Machine-learning estimates, not calculations

crystal; method; remark; work of separation [J/m²]
film of Cu(001) on layered boron nitride-type BN(0001); ML-predicted r²SCAN+rVV10; this method failed its lab check; 0.44